Rough figures, taken from calculations and perturbed at random

Compound & Space group & Case & Theory & Remark & Result \\
\hline
SiC & - & +1 state of Co(i), 3C, unpaired electrons: 2 & approximate r2SCAN & - & migration barrier (in all three dimensions) 2.41 eV \\
monoclinic HfO2 & P21/c & Sr replacing a Hf atom beside substitutional F on the O sublattice & approximate HSE06 & the host may rearrange around F_O–Sr_Hf(+2); a lower state of F_O–Sr_Hf(+2) may be missing; the host may rearrange around F_O–Sr_Hf(+1) & transition level above valence band (+2/+1) -0.31 eV \\
zinc-blende gallium monophosphide & - & migration of the vanadium interstitial, +2 charge state, unpaired electrons: 3 & approximate DFT-r2SCAN & - & migration barrier for 3D diffusion 1.69 eV \\
Al2O3 & R-3c & Au migration by the interstitial mechanism, corundum, charge +1 & approximate HSE06 & - & hopping barrier for long-range diffusion (in all three dimensions) 1.1 eV \\
wurtzite GaN & - & interstitial F atom immediately neighbouring the Si-on-Ga substitution & approximate HSE06 & Si_Ga–F_i(+2) can rearrange into a lower defect; F_i can rearrange into a lower defect & energy lowering upon pairing, Si_Ga(+1) + F_i(+1) → Si_Ga–F_i(+2) -0.2 eV \\
MgO & Fm-3m & vacancy-mediated indium diffusion, rock-salt, on Mg's site, paired with a vacancy of Mg, charge -1 & approximate r2SCAN & - & hopping barrier for long-range diffusion (in all three dimensions) 1.91 eV \\
BN & F-43m & S-on-N substitution as a nearest neighbour of a single N vacancy & approximate HSE06 & S_N–v_N(0) can rearrange into a lower defect; S_N–v_N can rearrange into a lower defect; v_N can rearrange into a lower defect & binding energy with pair and constituents neutral 3.56 eV \\
alpha-quartz SiO2 & P3221 & one Mg atom in place of a host Si atom adjacent to Mg on the Si sublattice & approximate HSE06 & Mg_Si–Mg_Si can rearrange into a lower defect & defect-pair binding energy for Mg_Si(-1) + Mg_Si(-1) → Mg_Si–Mg_Si(-2) 0.94 eV \\
silicon & - & Au_Si-C_i complex & approximate HSE06 & Au_Si–C_i(-1) can rearrange into a lower defect; Au_Si–C_i can rearrange into a lower defect & -1/-2 transition level relative to the CBM (downward) 0.27 eV \\
zircon-type HfSiO4 & - & nearest-neighbor pair of substitutional N on the O sublattice and a N_O substitution & approximate HSE06 & - & neutral binding energy 1.53 eV \\
wurtzite AlN & - & Si_Al-V_Al pair & approximate HSE06 & v_Al can rearrange into a lower defect & energy gain upon Si_Al(+1) + v_Al(-3) → Si_Al–v_Al(-2) 1.63 eV \\
ZrSiO4 & - & N interstitial [-3], zircon-type & approximate r2SCAN & - & kinetic barrier to long-range diffusion (in all three dimensions) 2.05 eV \\
Ta & Im-3m & Pd(Ta) diffusing via V(Ta), bcc & approximate r2SCAN & - & migration barrier (in all three dimensions) 1.63 eV \\
bixbyite In2O3 & - & one Ti atom in place of a host In atom next to the V_In defect & approximate HSE06 & - & energy released by the reaction Ti_In(+1) + v_In(-3) → Ti_In–v_In(-2) 1.75 eV \\
monoclinic ZrO2 & - & single O vacancy directly beside Sc substituting for Zr & approximate HSE06 & - & binding energy of the pair in charge state -1 0.03 eV \\
CaF2 & Fm-3m & nearest-neighbour configuration of H at an interstitial site and substitutional La on the Ca site & approximate HSE06 & the host may rearrange around La_Ca–H_i(-1) & thermodynamic 0/-1 level above the valence band 9.03 eV \\
In0.5Ga0.5As, with In and Ga in alternate (001) planes (the real alloy is mostly random) & - & single Zn atom replacing Ga immediately neighbouring substitutional Si on the In site & approximate HSE06 & - & charge-neutral pair binding energy 0.76 eV \\
wurtzite ZnO & - & vacancy on the O sublattice in the first coordination shell of a vacancy on the O sublattice & approximate HSE06 & - & energy gain upon v_O(0) + v_O(+2) → v_O–v_O(+2) -0.03 eV \\
diamond & - & beryllium on the carbon site paired with beryllium on the carbon site & approximate HSE06 & - & transition level above valence band (+1/0) -0.21 eV \\
bixbyite Y2O3 & - & first-neighbour pair formed by an empty O lattice site and Zr at a site normally held by Y & approximate HSE06 & at or just beyond a band edge in HSE06 & transition level above valence band (-2/-3) 5.34 eV \\